interface of β-In0.5Al1.5O3 with β-Ga1.75In0.25O3, coherently strained to (−201)-oriented β-Al1.5Ga0.5O3
functional: an ML model of a dielectric-dependent hybrid + SOC
remark: this method failed a lab check
valence-band offset (β-Al1.5In0.5O3 minus β-In0.25Ga1.75O3): -0.17 eV

interface of CaGe0.25Sn0.75O3 with YLuO3, coherently strained to (001)-oriented KNbO3
functional: an ML model of a dielectric-dependent hybrid + SOC
remark: this method failed a lab check
valence-band offset (CaSn0.75Ge0.25O3 minus YLuO3): -1.15 eV